formula; symmetry; case; method; remark; result
AlNO4; P21/m; -; ML-r2SCAN and r2SCAN+rVV10; -; high-frequency relative permittivity 2.59
ScRu on N-terminated diamond(110); -; -; ML-r2SCAN with HSE06 band edges; this method failed a lab check; n-type barrier height 2.77 eV
amorphous SiO2/HfO2 with an oxide layer of 75% Eu and 25% Ag; -; -; ML-DFT-r2SCAN; "a learned potential made the glass; this method failed a lab check; the HfO2 is largely crystalline"; ΔV_T -0.689 V
ZnHg4Hf2; P4/mmm; -; ML-DFT-r2SCAN; -; plasma energy 4.79 eV
(110)-oriented CoNi2Si surface; F-43m; -; an ML model of the study of adsorption in HSE06 (starting from r2SCAN's structures); -; ΔE_ads(HCOO) at the HSE06 level -1.53 eV
Te-Sn-Ge glass (29 at.% Sn and 22 at.% Ge, balance Te); -; -; ML-DFT-r2SCAN; a learned potential made the glass; static dielectric constant ε_0 40.2
Y2Ba2O5; Ima2; -; ML-DFT-r2SCAN; -; static k value 16.1
CdZnTe2 (001) contacted by ScRh; -; -; ML-r2SCAN with HSE06 band edges; this method failed a lab check; n-type barrier height 0.58 eV
monolayer PbI2 on Sn(100); -; -; ML-r2SCAN+rVV10; -; rigid work of separation 0.25 J/m²
Sb; R-3m; dilute solid solution of barium; ML-r2SCAN+rVV10; -; solution enthalpy referenced to the pure solute element -1.12 eV
interface of Zn0.625Mg0.375Se0.6875Te0.3125 with Al0.5625Ga0.4375As0.6875Sb0.3125 on InP(001); -; -; ML-HSE06 + spin-orbit coupling; this method failed a lab check; barrier height for holes going from Zn0.625Mg0.375Se0.6875Te0.3125 to Al0.5625Ga0.4375As0.6875Sb0.3125 -0.87 eV
non-crystalline Fe-P-Ti (13 at.% P and 13 at.% Ti, balance Fe); -; -; ML-DFT-r2SCAN; a learned potential made the glass; mass density ρ_m 6.86 g/cm^3
silicon indium magnesium phosphorus oxide glass (Si0.41In0.31Mg0.19P0.09O1.7); -; -; ML-DFT-r2SCAN; a learned potential made the glass; static dielectric constant ε_0 8.3
V3N5; Cmcm; O(N); ML-DFT-HSE06; further charges may be stable; (0/+) CTL above the VBM 1.45 eV
α-Ga2O3 (0001) contacted by LaC2; -; -; ML-r2SCAN with HSE06 band edges; this method failed a lab check; n-type barrier height 0.13 eV
Fm-3m Cu(100) on P21/c As2Se3(010); -; -; ML-r2SCAN+rVV10 with HSE06 band edges; this method failed a lab check; n-type barrier height 1.10 eV
Pnma GaO2H(100) on P63/mmc MoTe2(0001), fit 2; -; -; ML-r2SCAN+rVV10 with HSE06 band edges; -; barrier height for holes going from GaO2H to MoTe2 -3.58 eV
Bi (0001) on Bi2O3 (010); -; -; ML-r2SCAN+rVV10 with HSE06 band edges; -; n-type barrier height 1.39 eV
CsNaMg2P2; R3c; -; ML-r2SCAN+rVV10; without LO-TO splitting; highest phonon wavenumber at q = 0 (without LO–TO splitting) 336 cm^-1
Sr in Ru at 900 K; -; -; ML-DFT-r2SCAN; -; GB segregation free energy -1.63 eV
CdZn2I2Br4; Pc; -; ML-r2SCAN+rVV10; -; E_form -0.88 eV atom⁻¹
Ca2CdH6P4O16; P21/c; -; ML-DFT-HSE06; -; predicted bandgap energy 6.74 eV
YNbO4 (22-1) covered by W2C (010); -; -; ML-r2SCAN+rVV10; this method failed a lab check; work of interfacial separation 2.43 J/m²
PtGeSe3; C2/m; -; ML-r2SCAN+rVV10; -; E_form -0.33 eV atom⁻¹
Hf(0001) on ZrN(110) (rock salt structure); -; -; ML-r2SCAN+rVV10; this method failed a lab check; work of separation (WoS) 4.06 J/m²
a-SiO2/a-HfO2 (oxide layer: 75% Ag + 25% Ga); -; -; ML-DFT-r2SCAN; "a learned potential made the glass; this method failed a lab check; the HfO2 is largely crystalline"; ΔV_T -0.795 V
Cu2CdSiS4 (010) deposited on YOF (0001); -; -; ML-r2SCAN+rVV10 with HSE06 band edges; -; barrier height for holes going from Cu2CdSiS4 to YOF 1.88 eV
interface between Zr3Ag and HfO2; -; -; ML-DFT-r2SCAN; a learned potential made the glass; unrelaxed work of adhesion 3.06 J/m²
MgIn2Se4; R-3m; Se on In's site, in the growth that favours it most; ML-r2SCAN+rVV10 with HSE06 band edges; further charges may be stable; formation energy ΔE_f with the Fermi level at the center of the bandgap 1.15 eV
amorphous W51Si28Ge21 oxide; -; -; ML-r2SCAN+rVV10; a learned potential made the glass; per-atom formation energy -2.28 eV atom⁻¹
CuInAuZr; Pmmm; -; ML-DFT-r2SCAN; -; E_form -0.35 eV atom⁻¹
O-terminated diamond (110) contacted by ScGa; -; -; ML-DFT-r2SCAN; -; energy per unit interface area -4.48 J/m²